Estimates, from a fitted model

Columns: ML-estimated maximum zone-centre phonon frequency [cm^-1]; ML-estimated bulk modulus [gigapascals]; ML-estimated enthalpy of formation from the elements [eV per atom]; ML-estimated Debye temperature [kelvins]; ML-estimated volume per atom [Å³]
Cr4 Cu3 O24 Sb6 | 830 178 -1.7 537 10.86
PdNiTl4Pt2O8 | 620 73 -0.8 206 14.91
As2HI6Cl | 840 10.6 -0.18 110 35.3
La1 Mo2 Na1 O8 | 910 74 -2.5 335 13.97
As5 Ca2 Fe4 In1 | 280 65 -0.54 269 19.00
Co1 K2 Te2 | 240 18.2 -0.8 151 34.3
Al1 Fe1 O4 Pb1 | 860 77 -2.1 350 13.93
Co1 Cs6 Te4 (P6₃mc) | 180 14.0 -1.0 107 46.9